Approximate values: calculated results with some random noise added.

For reference, the approximate r2SCAN (Ansatz, on a learned potential's structure, grain ang: 15, mesh ang: 32, relaxed ang: 11) E_seg per defect for Cu Σ11(332) GB + C_i (site 1) + O_Cu (loose site) is -1.0 eV.
Approximate HSE06+SOC | the junction between ZnSeTe (Te content 6.25%) and HgZnSe (Hg content 31.25%), (001) orientation, at the in-plane lattice constant of ZnSe0.9375Te0.0625 | ΔEc (Hg0.3125Zn0.6875Se relative to ZnSe0.9375Te0.0625) | -0.95 eV
Using approximate HSE06+SOC, we find that the ΔEv (InP relative to In0.75Al0.25P) for the junction between InP and InAlP (In content 75%), (001) orientation, at the in-plane lattice constant of InP is about 0.13 eV.
Approximate PBE0 predicts the pair binding energy (Ca_Hf^× + Cu_i^•• ⇌ (Ca_Hf-Cu_i)^••, isolated defects minus complex) for a Ca–Cu defect pair (Ca_Hf–Cu_i) in monoclinic hafnium dioxide (remark: the host may rearrange around Ca_Hf(0)) to be 0.70 eV.
Using approximate DFT-r2SCAN, we find that the pair binding energy (Mg_B′ + V_N′ ⇌ (Mg_B-V_N)′′, isolated defects minus complex) for Mg on B's site next to a vacancy of N in BN (F-43m) (remark: v_N can rearrange into a lower defect) is 2.34 eV.
In approximate DFT-r2SCAN, the lowest site segregation energy ΔE_seg associated with Tl-doped Ru at 450 K is about -1.50 eV.
In this work, the migration barrier ΔEm in all three dimensions (upper limit) for Al-vacancy-assisted migration of Al-site Sc in monoclinic aluminium oxide (Al2O3) (C2/m, θ-phase, triply negative) at the approximate DFT-r2SCAN level is 3.4 eV.
We report the approximate DFT-r2SCAN metastable (4+/5+) charge transition level above the VBM for a F–N defect pair (F_O–N_O) in monoclinic hafnium dioxide (P2_1/c) as 0.27 eV.
This section concerns a La–Sc defect pair (La_Zr–Sc_Zr) in monoclinic zirconium oxide, whose metastable (2−/−) charge transition level below the CBM in approximate DFT-HSE06 is 3.61 eV.
Note on diffusion of interstitial Br in hexagonal tungsten disulphide (WS2) (P6_3/mmc, bulk 2H, singly negative) (remark: r2SCAN's barrier changed by -0.40 eV from the smaller supercell to the larger, so it may not be converged in the cell's size): migration barrier in the (0 0 1) plane with approximate DFT-r2SCAN is about 1.85 eV.
Going by approximate r2SCAN (VASP, unrelaxed, k points: 2), the impurity segregation energy from the bulk for B for Si in plane 2 (site 2, with 4 Si as neighbours) at a contact of amorphous Ni0.50Si0.50 on Si, sample 3 should be about -0.30 eV.
This section concerns an Al–N defect pair (Al_Ti–N_O) in anatase (titania), whose lowest total energy found for defects 3.87 Å apart minus that of the nearest pair in the -2 charge state in approximate DFT-r2SCAN is about -0.2 eV.
Estimated E_seg per defect for the Ir Σ11(113) GB with P substituted at its most open site (approximate HSE06 (VASP, on a learned potential's structure, coarse mesh)): about -1.48 eV.
At the approximate DFT-HSE06 level, the pair binding energy (neutral defects, isolated defects minus complex) for an In–H defect pair (In_Ga–H_i) in gallium(III) arsenide (GaAs) is -0.23 eV.
Approximate DFT-HSE06 | vanadium (V, which isn't a vacancy) on Si's site next to interstitial F in 4H-SiC (P63mc) | pair binding energy (vanadium_Si^• + F_i^• ⇌ (vanadium_Si-F_i)^••, isolated defects minus complex) | about 0.88 eV
Turning to O migration by the vacancy mechanism in BN (P63/mmc, hexagonal, on N's site, paired with a vacancy of N, charge +2) (remark: The guest and the vacancy have formal charges of one sign, so they may repel, and be kept together only by the definition; At the highest saddle the closed shell isn't the lowest electronic state), the approximate DFT-HSE06 highest saddle-point energy for solute jumps amounts to 6.06 eV.
